Crystal & Space group & Case & Functional & Remark & Result \\
\hline
film of crystalline HfTi on a-Al$_{2}$O$_{3}$ & - & - & ML-r2SCAN & a learned potential made the glass; this method failed a lab check & effective gate work function φ$_{m}$,eff 3.6 eV \\
amorphous Hf77Y23 oxynitride with 31% N & - & - & ML-r2SCAN & a learned potential made the glass & zero-frequency dielectric constant 22 \\
K2 Pa1 Te3(010) surface & C2/m & from the bulk band edges & ML-r2SCAN & - & valence band maximum below the vacuum level 3.8 eV \\
CdS0.5Se0.5/AlSb on InP(110) & - & - & ML-HSE06+SOC & this method failed a lab check & valence band lineup (CdS$_{0.5}$Se$_{0.5}$ measured from AlSb) -1.6 eV \\